compound; space group; case; functional; result
monoclinic NdO2; P2_1/c, monoclinic; at 300 kelvin; ML-r2SCAN+rVV10; phonon frequency below which 50% of the heat is carried 63.1 cm^-1
orthorhombic Mg2CuW3O9; Cmmm, orthorhombic; neutral copper vacancy defect (Vac_{Cu}), μ_Cu at the Cu-rich limit; ML-r2SCAN+U; unrelaxed defect formation energy 0.94 eV
SrHfSnS5; P212121; -; ML-r2SCAN+rVV10; ZPVE 36.0 meV atom⁻¹
orthorhombic SrAgVO4; Pnma, orthorhombic; -; ML-r2SCAN meta-GGA; c_V(298 K) 0.444 J/g·K
triclinic C23H27FIn4; P1, triclinic; -; ML-r2SCAN+rVV10; stiffness matrix element C13 9 GPa
tetragonal Ca5Ge2Po2; I4_1/acd, tetragonal; -; ML-r2SCAN shifted to the HSE06 gap; RI at 589 nm 4.10
tetragonal TiNi9Al2; P4/mmm, tetragonal; -; ML-r2SCAN meta-GGA; Im ε_inter at ħω = 1.5 eV 51.9
orthorhombic LiScVF6; Imma, orthorhombic; -; ML-r2SCAN+U; energy separation to the next valence band of the same spin 0.007 eV